At room temperature the ML-estimated band gap of Na4.28Li0.72TlO4 is approximately 2.55 eV.
At room temperature the ML-estimated Young modulus of K0.4Rb0.6B6 is approximately 310 gigapascals.